Estimated by a model fitted to DFT

estimated r2SCAN+rVV10 gives a ZrNi3(0001)/HfRu(110) stack a work of separation W_sep of 4.42 J/m².